Estimated by a model fitted to DFT

When Na(110)/NaI(100) is calculated with ML-estimated r²SCAN+rVV10 (remark: this method failed a lab check: work of separation), the work of separation is 0.2 J/m².
We ran ML-estimated r²SCAN+rVV10 on CuSe<sub>2</sub>(001)/LaYO<sub>3</sub>(110) (remark: this method failed a lab check: work of separation) and found that its work of separation is 0.7 J/m².
We ran ML-estimated r²SCAN+rVV10 on I4/mmm TiAl3(101) on P63/mmc Dy(10-11) and found that its work of separation is 2.8 J/m².
When Fm-3m Co2MnSi(110) on P63/mmc NiSb(0001) is calculated with ML-estimated r²SCAN+rVV10, the work of separation is 3.4 J/m².
We ran ML-estimated r²SCAN+rVV10 on Li(110)/Fe<sub>3</sub>Si(111) and found that its work of separation is 2.2 J/m².
When body-centered cubic W(111)/VIr<sub>3</sub>(100) is calculated with ML-estimated r²SCAN+rVV10, the work of separation is 5.7 J/m².
We ran ML-estimated r²SCAN+rVV10 on t-ZrO<sub>2</sub>(100)/MgSe<sub>2</sub>(110) and found that its work of separation is 1.1 J/m².
When Mg(0001) deposited on KCl(110) is calculated with ML-estimated r²SCAN+rVV10 (remark: this method failed a lab check: a work of adhesion's change between two substrates), the work of separation is 0.3 J/m².
We ran ML-estimated r²SCAN+rVV10 on LaSeF(0001)/CuGaO<sub>2</sub>(01-12) and found that its work of separation is 0.7 J/m².
When PtTe<sub>2</sub>(0001)/HoHg(111) is calculated with ML-estimated r²SCAN+rVV10, the work of separation is 1.9 J/m².
We ran ML-estimated r²SCAN+rVV10 on Fm-3m VN(100) on Fm-3m AgBr(100) (remark: this method failed a lab check: work of separation) and found that its work of separation is 0.8 J/m².
We ran ML-estimated r²SCAN+rVV10 on IrO<sub>2</sub>(101)/FePd(001) and found that its work of separation is 5 J/m².
We ran ML-estimated r²SCAN+rVV10 on I41/amd Mo2N(101) on Cmcm ZrSi2(010) and found that its work of separation is 4.9 J/m².
When Sb(0001)/CuPN<sub>2</sub>(100) is calculated with ML-estimated r²SCAN+rVV10 (remark: this method failed a lab check: work of separation), the work of separation is 1.3 J/m².
When HfB<sub>2</sub>(10-11)/CoSi<sub>2</sub>(110) is calculated with ML-estimated r²SCAN+rVV10, the work of separation is 3.6 J/m².
When Fm-3m ThGe(100) on P42/ncm AuBr(001) is calculated with ML-estimated r²SCAN+rVV10 (remark: this method failed a lab check: work of separation), the work of separation is 0.6 J/m².
We ran ML-estimated r²SCAN+rVV10 on Pm-3m CoGa(110) on P63/mmc C(0001) and found that its work of separation is 0.3 J/m².
When LaCuO<sub>3</sub>(10-14)/cubic GaN(110) is calculated with ML-estimated r²SCAN+rVV10 (remark: this method failed a lab check: work of separation), the work of separation is 2.3 J/m².
We ran ML-estimated r²SCAN+rVV10 on NbGe<sub>2</sub>(0001)/Fe<sub>2</sub>O<sub>3</sub>(0001) (remark: this method failed a lab check: work of separation) and found that its work of separation is 2.1 J/m².
When Co<sub>2</sub>MnGe(100)/Cr<sub>3</sub>Si(100) is calculated with ML-estimated r²SCAN+rVV10, the work of separation is 4.9 J/m².
We ran ML-estimated r²SCAN+rVV10 on Pt(110)/ZnGeP<sub>2</sub>(101) (remark: this method failed a lab check: work of separation) and found that its work of separation is 3.4 J/m².
When P63/mmc C(0001) on C2/m In2Ge2O7(010) is calculated with ML-estimated r²SCAN+rVV10 (remark: this method failed a lab check: work of separation), the work of separation is 0.3 J/m².
When Pm-3m MgAg(100) on P21/c PrCuS2(001) is calculated with ML-estimated r²SCAN+rVV10 (remark: this method failed a lab check: work of separation), the work of separation is 1.1 J/m².
We ran ML-estimated r²SCAN+rVV10 on CrB(010)/MgS(100) (remark: this method failed a lab check: work of separation) and found that its work of separation is 1.4 J/m².
When MgAg(111)/AgBr(100) is calculated with ML-estimated r²SCAN+rVV10 (remark: this method failed a lab check: work of separation), the work of separation is 1.5 J/m².
When TaSe<sub>3</sub>(001)/Ge(111) is calculated with ML-estimated r²SCAN+rVV10 (remark: this method failed a lab check: work of separation), the work of separation is 1 J/m².
When ScSe(100)/VB<sub>2</sub>(10-12) is calculated with ML-estimated r²SCAN+rVV10, the work of separation is 2.2 J/m².
We ran ML-estimated r²SCAN+rVV10 on Sb<sub>2</sub>Te<sub>3</sub>(0001)/RbSmO<sub>2</sub>(0001) and found that its work of separation is 0.3 J/m².
When Pt(111) deposited on Si-ended W<sub>5</sub>Si<sub>3</sub>(110) is calculated with ML-estimated r²SCAN+rVV10 (remark: this method has passed no lab check, and failed one on pairs that react), the work of separation is 4.3 J/m².
We ran ML-estimated r²SCAN+rVV10 on NaCl(110)/InI(001) and found that its work of separation is 0.3 J/m².
We ran ML-estimated r²SCAN+rVV10 on AgInO<sub>2</sub>(01-12)/Li<sub>2</sub>AgSb(100) and found that its work of separation is 1.2 J/m².
When NiAl(110) deposited on IrO<sub>2</sub>(101) is calculated with ML-estimated r²SCAN+rVV10 (remark: this method has passed no lab check, and failed one on pairs that react), the work of separation is 3.4 J/m².